Output of a DFT surrogate for real and hypothetical materials (not calculations)

According to ML-r²SCAN with HSE06 band edges, the rubidium self-interstitial (Rb_i) in O4 Rb4 Rh1 (#87) (optimal growth conditions for forming the defect) (remark: further charges may be stable) has a ΔH_f (E_F = E_VBM + E_g/2) of 1.28 eV.

According to ML-DFT (r2SCAN), Ca3Ru on an a-ZrO2 substrate, with 2 O/nm² at the interface (remark: a learned potential made the glass) has an unrelaxed work of adhesion of 3.39 J m-2.

According to ML-DFT (r2SCAN), Co2 Ni5 Zn1 (#55) has a plasma energy ħω_p of 5.30 eV.

At the ML-hybrid DFT (HSE06) level, YWO4 (C2) shows a high-frequency relative permittivity of 5.04.

According to ML-DFT (r2SCAN), the Ca1 Ge5 Pd6 Ru1 (010) surface (#49) has a surface formation energy of 1.13 J m-2.

At the ML-r²SCAN+rVV10 level, InSe (0001) (P-6m2)/BiVO4 (010) (C2/c) (remark: this method failed a lab check) shows an interfacial work of separation of 0.29 J m-2.

According to ML-r²SCAN+rVV10, Al4SnSe8 (R3m) has a hole effective mass of 1.13 m₀.

At the ML-r²SCAN+rVV10 level, R-3m Al4C3(0001) on P-3m1 PtSe2(0001) (remark: this method failed a lab check) shows an interfacial work of separation of 0.61 J m-2.